This document contains no calculations or measurements, only machine-learned estimates of what each named method would give. Some random noise has been added.

The ML-DFT-HSE06 binding energy (positive if they attract) (between neutral defects) for the Mo_Zn–C_i center in ZnTe (#216) is about 4.2 eV.
With exchange and correlation described by ML-DFT-r2SCAN, the best-site segregation energy (interface minus semiconductor interior) for substitutional P at an interface site in the YSi (CrB type)/SiGe(001) stack (remark: an idealized interface) is -2.4 eV.
For AgMg(110) on Si-terminated Ti3SiC2(0001) with N at 7.8 atoms per nm² between them (remark: this method has passed no lab check, and failed one on pairs that react), we find the ML-r2SCAN+rVV10 work of adhesion (energy per area to part the interface into relaxed surfaces, leaving the impurity where the energy is lower) to be about 1.3 J/m2.
We consider a Ta-on-Ge substitution next to a vanadium interstitial defect in zinc blende Si0.5Ge0.5 (an ordered alloy), for which the ML-DFT-HSE06 binding energy of the complex for neutral pair from neutral constituents (energy cost of separating the pair) is about 1.39 eV.
The table lists the ML-DFT-HSE06 binding energy (positive if they attract) (between neutral defects) for the cadmium-fluorine pair (Cd_{Ge}–F_{i}) in zincblende Si0.5Ge0.5 (an ordered alloy) as 1.8 eV.
Here the complex binding energy (neutral pair from neutral constituents, positive means attraction) for interstitial C next to interstitial Zn in 3C-SiC (F-43m) is given by ML-DFT-HSE06 as 1.5 eV.
Evaluating the binding energy of the complex (neutral defects, positive = bound) for a complex of Zn-site Zr and vanadium in an interstitial position in B4 zinc monoxide with ML-DFT-HSE06 gives -0.2 eV.
ML-DFT-r2SCAN segregation energy (best interface site versus semiconductor bulk, negative values favour pile-up) for substitutional Sn at the buried interface of Ca (fcc)-covered Si(110) (remark: an idealized interface): about -0.18 eV.
ML-DFT-HSE06 predicts the pair binding energy (neutral defects, energy cost of separating the pair) for Co at an interstitial site paired with a Ga vacancy in monoclinic Ga2O3 to be 10.09 eV.
Density functional theory with ML-DFT-HSE06 puts the binding energy (positive if they attract) (between neutral defects) for the (Mo<sub>i</sub> + Cr<sub>i</sub>) complex in diamond cubic silicon (Fd-3m, No. 227) at 1.3 eV.
Estimated binding energy (positive if they attract) (between neutral defects) for the Ru_i–Na_i center in α-Ge (ML-DFT-HSE06): 1.1 eV.
The predicted relaxed adhesion energy (work per area to split the interface, minimized over which surface keeps the impurity) for rock salt-type TaN(001) covered first with B at 0.75 monolayer coverage and then with Cu(001) (remark: not checked against measurements), using ML-DFT-r2SCAN, is 3.18 J/m2.
